Surrogate-model predictions

* bixbyite In2O3, Al on the In sublattice and Na occupying one In site on neighbouring sites: estimated HSE06 binding energy of the complex formed via Al_In(0) + Na_In(-1) → Al_In–Na_In(-1) 0.49 eV
* wurtzite ZnO, one Ni atom in an interstitial position and a single Mg atom replacing Zn side by side: ML-HSE06 stabilization energy of the pair in Mg_Zn(0) + Ni_i(0) → Mg_Zn–Ni_i(0) 0.03 eV
* wurtzite AlN (P63mc), single Li atom replacing Al directly beside the La-on-Al substitution: estimated HSE06 binding energy (positive if they attract) (La_Al(0) + Li_Al(-1) → La_Al–Li_Al(-1)) 0.54 eV
* wurtzite BeO, Si substituting for O and the Ca_Be substitutional defect side by side: surrogate HSE06 complex binding energy for total charge +2 2.26 eV
* wurtzite GaN, Mn_Ga-Zr_Ga pair: ML-predicted HSE06 binding energy (positive if they attract) (between neutral defects) 2.21 eV
* 2H-WS2 (P63/mmc), Ti at a site normally held by W directly beside the C_S substitutional defect: ML-estimated HSE06 binding energy (attraction positive) for C_S(0) + Ti_W(0) → C_S–Ti_W(0) 0.3 eV
* zinc-blende GaAs (F-43m), nearest-neighbor pair of Ca in place of one Ga atom and substitutional Be on the Ga sublattice: estimated HSE06 binding energy (positive if they attract) (Be_Ga(-1) + Ca_Ga(-1) → Be_Ga–Ca_Ga(-2)) -0.17 eV
* 4H-SiC (P63mc), Be on Si's site next to interstitial Fe: estimated HSE06 neutral binding energy 4.33 eV
* CuAu-I ordered InGaAs2, complex of potassium in place of one indium atom and strontium substituting for gallium, an ordered alloy: surrogate HSE06 pair binding energy for a Fermi level at the conduction band's bottom -0.5 eV
* monoclinic ZrO2 (P21/c), As on Zr's site next to Zn on Zr's site: surrogate HSE06 reaction energy gain for As_Zr(-3) + Zn_Zr(-2) → As_Zr–Zn_Zr(-5) -0.57 eV
* anatase (TiO2), nearest-neighbour configuration of substitutional Mg on the Ti site and an extra Na atom between lattice sites: ML-HSE06 pair binding energy at total charge +2 0.15 eV
* α-Al2O3, complex of a Se_O substitution and Zn on the Al site: estimated HSE06 complex binding energy for total charge +4 1.62 eV
* zinc-blende AlAs (F-43m), Cl interstitial next to a H_i interstitial: ML-estimated HSE06 binding energy (positive if they attract) (Fermi level at the conduction band's bottom) -0.02 eV
* cuprite Cu2O, interstitial K atom as a nearest neighbour of substitutional Si on the O site: surrogate HSE06 binding energy (Fermi level at the valence band's top) 0.25 eV
* monoclinic Ga2O3, Mo on Ga's site next to interstitial Na: ML-estimated HSE06 binding energy (attraction positive) for Mo_Ga(0) + Na_i(+1) → Mo_Ga–Na_i(+1) 0.09 eV
* germanium, first-neighbour pair formed by a single B atom replacing Ge and interstitial Cu: surrogate HSE06 pair binding energy at total charge 0 0.39 eV
* C (Fd-3m), Ag substituting for C as a nearest neighbour of the C interstitial: ML-HSE06 binding energy (Fermi level at the valence band's top) 5.38 eV
* tetragonal SrTiO3, Te occupying one O site and the N interstitial on neighbouring sites: ML-estimated HSE06 stabilization energy of the pair in Te_O(+4) + N_i(+2) → Te_O–N_i(+6) -0.12 eV
* monoclinic HfO2 (P21/c), In replacing a Hf atom paired with a N interstitial: ML-estimated HSE06 charge-conserving binding energy for In_Hf(-1) + N_i(-1) → In_Hf–N_i(-2) -0.11 eV
* InGaZnO4 (P2/m), La on In's site next to interstitial Li, an ordered alloy: surrogate HSE06 binding energy (positive if they attract) (La_In(0) + Li_i(+1) → La_In–Li_i(+1)) 0.1 eV
* 2H-WSe2, first-neighbour pair formed by one Br atom in place of a host Se atom and In occupying one W site: ML-HSE06 neutral binding energy 1.97 eV
* 2H-MoS2 (P63/mmc), nearest-neighbour configuration of an interstitial Na atom and C occupying one S site: ML-estimated HSE06 complex binding energy, C_S(-2) + Na_i(+1) → C_S–Na_i(-1) 1.45 eV
* A-type La2O3, 1NN complex of interstitial Na with Ba at a site normally held by La: ML-HSE06 binding energy (positive if they attract) (Ba_La(0) + Na_i(+1) → Ba_La–Na_i(+1)) 0.19 eV
* sinoite (Si2N2O), O-on-N substitution as a nearest neighbour of a single Mg atom replacing Si: ML-estimated HSE06 equilibrium binding energy at mid-gap 3.07 eV
* α-quartz SiO2, single Ba atom replacing Si paired with As on the Si sublattice at nearest-neighbour distance: ML-HSE06 equilibrium binding energy at mid-gap 2.59 eV
* β-Si3N4, single As atom replacing N adjacent to one Li atom in place of a host Si atom: estimated HSE06 binding energy (positive if they attract) (between neutral defects) 4.47 eV
* hexagonal BN, La atom occupying a B site paired with interstitial Fe: ML-HSE06 neutral binding energy 1.32 eV
* zinc-blende InP (F-43m), one Lu atom in place of a host In atom as a nearest neighbour of S substituting for P: ML-HSE06 complex binding energy, Lu_In(0) + S_P(+1) → Lu_In–S_P(+1) 0.12 eV
* hafnon (HfSiO4), Ge on Hf's site next to Zn on Hf's site: estimated HSE06 reaction energy gain for Ge_Hf(0) + Zn_Hf(0) → Ge_Hf–Zn_Hf(0) 0.38 eV
* ZrSiO4 (I41/amd), Cd on Zr's site next to Hf on Si's site: estimated HSE06 binding energy (positive if they attract) (Cd_Zr(-2) + Hf_Si(0) → Cd_Zr–Hf_Si(-2)) 0.16 eV
* cubic BAs, complex of the Cu_i defect and the Mo-on-B substitution at nearest-neighbour separation: estimated HSE06 energy released by the reaction Mo_B(0) + Cu_i(0) → Mo_B–Cu_i(0) 1.03 eV
* α-quartz GeO2 (P3121), Li substituting for Ge beside Cd substituting for Ge: ML-estimated HSE06 stabilization energy of the pair in Cd_Ge(-2) + Li_Ge(-3) → Cd_Ge–Li_Ge(-5) -2.74 eV